Estimated by a model fitted to DFT

{"formula": "beta-Ga2O3", "sg": "C2/m", "case": "substitutional Ca on the Ga sublattice paired with a Mn interstitial", "xc": "surrogate HSE06", "binding energy evaluated at the host's own trapped hole's level [eV]": 0.81}
{"formula": "wurtzite GaN", "sg": "P63mc", "case": "substitutional N on the Ga site directly beside a vacancy left by a missing Ga atom", "xc": "ML-HSE06", "pair binding energy (N_Ga(0) + v_Ga(-2) → N_Ga–v_Ga(-2)) [eV]": 1.84}
{"formula": "rutile TiO2", "case": "Zn substituting for Ti and F at an interstitial site on neighbouring sites", "xc": "ML-predicted HSE06", "complex binding energy, Zn_Ti(0) + F_i(0) → Zn_Ti–F_i(0) [eV]": 0.68}
{"formula": "In0.5Ga0.5As, with In and Ga in alternate (001) planes (the real alloy is mostly random)", "case": "Be on the In sublattice and a single W atom replacing In side by side", "xc": "ML-predicted HSE06", "binding energy (positive if they attract) (Be_In(-1) + W_In(+2) → Be_In–W_In(+1)) [eV]": 0.46}
{"formula": "rutile SnO2", "case": "nearest-neighbour configuration of Si occupying one Sn site and the Be-on-Sn substitution", "xc": "ML-predicted HSE06", "equilibrium binding energy at mid-gap [eV]": 0.6}
{"formula": "Hf0.5Zr0.5O2 in hafnia's polar orthorhombic form, with Hf and Zr in alternate (001) planes", "case": "F atom at an interstitial site beside Al in place of one Hf atom", "xc": "estimated HSE06", "binding energy (positive if they attract) (Al_Hf(0) + F_i(0) → Al_Hf–F_i(0)) [eV]": 1.48}
{"formula": "wurtzite AlN", "case": "substitutional Se on the N site next to interstitial N", "xc": "ML-HSE06", "binding energy (attraction positive) for Se_N(+1) + N_i(+2) → Se_N–N_i(+3) [eV]": -0.7}
{"formula": "bulk hexagonal BN", "case": "single Y atom replacing B and the P-on-N substitution side by side", "xc": "ML-estimated HSE06", "equilibrium binding energy at mid-gap [eV]": 0.26}
{"formula": "zinc-blende GaAs", "sg": "F-43m", "case": "tin on the gallium site paired with titanium replacing a gallium atom", "xc": "ML-HSE06", "binding energy evaluated at mid-gap [eV]": 0.01}
{"formula": "hexagonal La2O3", "case": "1NN complex of an interstitial Cl atom with the O vacancy", "xc": "estimated HSE06", "binding energy (Fermi level at mid-gap) [eV]": 1.5}
{"formula": "monoclinic HfO2", "sg": "P21/c", "case": "Ca atom occupying a Hf site beside Ca at a Hf site", "xc": "ML-HSE06", "neutral complex dissociation energy [eV]": 0.58}
{"formula": "4H-SiC", "case": "nearest-neighbor pair of F replacing a C atom and F in place of one C atom", "xc": "ML-HSE06", "complex binding energy for total charge +2 [eV]": 0.93}